A fitted model's guesses (not calculations)

When SrMgAgSi2 (I-4m2) is calculated with ML-r2SCAN, the elastic shear modulus is 49 GPa.